Machine-learning estimates, not calculations

hexagonal PdTe(10-10)/cubic SrTiO3(100) junction by ML-estimated r2SCAN+rVV10 (remark: this method failed a lab check: work of separation) → interfacial work of separation 0.51 J/m²
Rh(001) bonded to Si-terminated W5Si3-type W5Si3(110) by ML-estimated r2SCAN+rVV10 (remark: this method has passed no lab check, and failed one on pairs that react) → interfacial work of separation 4.9 J/m²
P4/mmm Ba2Nb5O9(001) on P63/mmc V2AlC(0001) by ML-estimated r2SCAN+rVV10 → interfacial work of separation 2.34 J/m²
cubic La(100)/bcc W(111) junction by ML-estimated r2SCAN+rVV10 → interfacial work of separation 3.55 J/m²
I4/mcm Nb5Si3(110) on Pm-3n V3Sb(110) by ML-estimated r2SCAN+rVV10 → interfacial work of separation 5.05 J/m²
orthorhombic Y4C5(010)/cubic LaPd3(110) junction by ML-estimated r2SCAN+rVV10 → interfacial work of separation 2.79 J/m²
rhombohedral B13C2(0001)/hexagonal LiO(0001) junction by ML-estimated r2SCAN+rVV10 (remark: this method failed a lab check: work of separation) → interfacial work of separation 2.16 J/m²
I-43m Pd16S7(110) on Pnnm Pd2B(010) by ML-estimated r2SCAN+rVV10 → interfacial work of separation 3.28 J/m²
C2/m Pt3Si(11-1) on I-4 Ni3P(101) by ML-estimated r2SCAN+rVV10 → interfacial work of separation 3.28 J/m²
hexagonal NdGa2(0001)/hexagonal Ru(10-11) junction by ML-estimated r2SCAN+rVV10 → interfacial work of separation 4.16 J/m²
hexagonal CuS(0001)/hexagonal GaN(0001)B junction by ML-estimated r2SCAN+rVV10 (remark: this method failed a lab check: work of separation) → interfacial work of separation 2.22 J/m²
cubic Ti2C(100)/cubic HoTe(100) junction by ML-estimated r2SCAN+rVV10 → interfacial work of separation 1.75 J/m²
cubic GeTe(100)/rhombohedral LaAlO3(11-20) junction by ML-estimated r2SCAN+rVV10 → interfacial work of separation 0.6 J/m²
hexagonal YB2(10-11)/cubic MgAu(110) junction by ML-estimated r2SCAN+rVV10 → interfacial work of separation 2.1 J/m²
P63/mmc BaNiO3(10-10) on Fd-3m MgAl2O4(111) by ML-estimated r2SCAN+rVV10 → interfacial work of separation 2.32 J/m²
Imm2 SrSi6N8(110) on P4/nmm LaCuOSe(101) by ML-estimated r2SCAN+rVV10 → interfacial work of separation 1.44 J/m²
hexagonal Pt2Ge(10-11)/hcp Os(0001) junction by ML-estimated r2SCAN+rVV10 → interfacial work of separation 3.86 J/m²
hexagonal Dy(0001)/cubic Sc3InN(100) junction by ML-estimated r2SCAN+rVV10 → interfacial work of separation 2.24 J/m²
V(110) bonded to rutile-type MgF2(101) by ML-estimated r2SCAN+rVV10 (remark: this method failed a lab check: a work of adhesion's change between two substrates) → interfacial work of separation 0.94 J/m²
hexagonal TaSi2(0001)/cubic GeTe(111) junction by ML-estimated r2SCAN+rVV10 (remark: this method failed a lab check: work of separation) → interfacial work of separation 1.47 J/m²
Fm-3m CaF2(111) on P-3m1 SrMg2As2(0001) by ML-estimated r2SCAN+rVV10 → interfacial work of separation 0.51 J/m²
rock-salt PaN(111)/hexagonal Ti(10-11) junction by ML-estimated r2SCAN+rVV10 → interfacial work of separation 3.46 J/m²
cuprite Cu2O(110)/orthorhombic CaCl2(110) junction by ML-estimated r2SCAN+rVV10 → interfacial work of separation 0.64 J/m²
bcc Nb(100)/tetragonal Sn(110) junction by ML-estimated r2SCAN+rVV10 → interfacial work of separation 3.02 J/m²